These calculated values have been blurred a little, so none is exact.

Property: migration barrier in the (0 0 1) plane; system: Na interstitial migration in bulk 2H-tungsten diselenide (charge state +1) (remark: r2SCAN's barrier changed by -0.11 eV from the smaller supercell to the larger, so it may not be converged in the cell's size); approximate r2SCAN value: about 1.62 eV.
In the approximate r2SCAN description of the Ge/Si(111) heterojunction with In on an interfacial Ge or Si site (1.95×10¹⁴ cm⁻²), the interfacial segregation energy (Ge bulk reference) is about 0.0 eV.
The approximate r2SCAN data give the grain boundary segregation energy per defect for a Σ9(114) grain boundary in W with Si in hole 1 and C in hole 3 as about -1.7 eV.
In this work, the metastable (+1/0) thermodynamic transition level below the conduction band edge for the (F_O + Hf_Al) complex in theta-alumina at the approximate HSE06 level is 1.5 eV.
The entry for the point defect C_O in polar orthorhombic hafnium oxide (Pca2_1, orthorhombic) records the approximate r2SCAN (+2/+1) thermodynamic transition level above the valence band edge as about 1.37 eV.
If you need the grain-boundary segregation free energy ΔG_seg for rhodium containing dissolved tin at 400 kelvin, approximate r2SCAN gives -0.4 eV.
For the point defect In_Hf in monoclinic hafnium oxide (remark: the host may rearrange around In_Hf(+1)), we find the approximate HSE06 (+1/0) thermodynamic transition level above the valence band edge to be 0.4 eV.
